{"formula": "GaAuPd2", "sg": "P4/mmm", "xc": "ML-r²SCAN", "intensity reflection coefficient at 650 nm [%]": 63.9}
{"formula": "Pt4Ca2Sr3", "sg": "C2/m", "xc": "ML-r²SCAN", "intensity reflection coefficient at 650 nm [%]": 44.5}
{"formula": "Mg5WRh6", "sg": "Immm", "xc": "ML-r²SCAN", "intensity reflection coefficient at 650 nm [%]": 56.0}
{"formula": "La2AgSn8", "sg": "P4/mmm", "xc": "ML-r²SCAN", "intensity reflection coefficient at 650 nm [%]": 73.9}
{"formula": "Al2In2Cu2Pd7", "sg": "C2/m", "xc": "ML-r²SCAN", "intensity reflection coefficient at 650 nm [%]": 64.1}
{"formula": "Ac2La2Bi5Te", "sg": "R-3m", "xc": "ML-r2SCAN+rVV10", "intensity reflection coefficient at 650 nm [%]": 38.5}
{"formula": "Ag7In2Al3", "sg": "P2/m", "xc": "ML-r²SCAN", "intensity reflection coefficient at 650 nm [%]": 76.3}
{"formula": "Al3Ti3TmEr", "sg": "R-3m", "xc": "ML-r²SCAN", "intensity reflection coefficient at 650 nm [%]": 54.6}
{"formula": "PdNi4Cu6Sm2C2", "sg": "I4mm", "xc": "ML-r²SCAN", "intensity reflection coefficient at 650 nm [%]": 57.7}
{"formula": "AuCaYBa2", "sg": "P-6m2", "xc": "ML-r²SCAN", "intensity reflection coefficient at 650 nm [%]": 59.9}
{"formula": "CaBa2Ga3", "sg": "P4/mmm", "xc": "ML-r²SCAN", "intensity reflection coefficient at 650 nm [%]": 64.1}
{"formula": "SrCu2In", "sg": "P63/mmc", "xc": "ML-r²SCAN", "intensity reflection coefficient at 650 nm [%]": 65.2}
{"formula": "Be3ZnGaRh", "sg": "P-6m2", "xc": "ML-r²SCAN", "intensity reflection coefficient at 650 nm [%]": 54.8}
{"formula": "Sn4AlAu5", "sg": "C2/m", "xc": "ML-r²SCAN", "intensity reflection coefficient at 650 nm [%]": 78.0}
{"formula": "Sc2HfN3", "sg": "Immm", "xc": "ML-r²SCAN", "intensity reflection coefficient at 650 nm [%]": 62.6}
{"formula": "AlRuLi2", "sg": "F-43m", "xc": "ML-r²SCAN", "intensity reflection coefficient at 650 nm [%]": 67.1}